ML estimates for known or invented materials

[ML-r2SCAN with HSE06 band edges] YMoN3 (C2/c), point defect Cr_Mo (remark: further charges may be stable): (1-/0) acceptor level above the valence band = 2.15 eV
[ML-r2SCAN with HSE06 band edges] AgMg2GaS4 (I-42m), N on S's site (remark: further charges may be stable): (1-/0) acceptor level above the valence band = 1.02 eV